Machine-learning estimates, not calculations

- P21/c MoO2(010) on Pm-3m ScPd3(111): ML-predicted r2SCAN+rVV10 work of separation 2.2 J m-2
- CrB(111) (Cmcm) with a NiSi(001) (Pnma) overlayer: ML-predicted r2SCAN+rVV10 work of separation 3.7 J m-2
- F-43m InSb(111)A on R-3m Sr3P2O8(0001): ML-predicted r2SCAN+rVV10 work of separation 0.5 J m-2
- Rh(111) on top of Y₂O₃(110): ML-predicted r2SCAN+rVV10 (remark: this method failed a lab check: a work of adhesion's change between two substrates) work of separation 2 J m-2
- Fm-3m Ar(110) on F-43m TaRuSb(110): ML-predicted r2SCAN+rVV10 work of separation 0.2 J m-2
- Ca(111) on top of LaGaO₃(100): ML-predicted r2SCAN+rVV10 (remark: this method failed a lab check: a work of adhesion's change between two substrates) work of separation 2 J m-2
- Mo₂N(100) (I4₁/amd) with a MgPd(111) (Pm3̄m) overlayer: ML-predicted r2SCAN+rVV10 work of separation 3.1 J m-2
- Cmcm DyCl3(001) on Pnma CaSnO3(010): ML-predicted r2SCAN+rVV10 work of separation 0.4 J m-2
- AuBr(001) (P4₂/ncm) with a CaF₂(110) (Fm3̄m) overlayer: ML-predicted r2SCAN+rVV10 work of separation 0.2 J m-2
- Ta₂C(101̄0) (P3̄m1) with a NbAu₂(112̄0) (P6/mmm) overlayer: ML-predicted r2SCAN+rVV10 work of separation 4.8 J m-2
- Nb₃Sn(100) (Pm3̄n) with a Ga(001) (Cmce) overlayer: ML-predicted r2SCAN+rVV10 work of separation 3.2 J m-2
- Ag(111) (Fm3̄m) with a Sc₅Si₃(101̄0) (P6₃/mcm) overlayer: ML-predicted r2SCAN+rVV10 work of separation 2.3 J m-2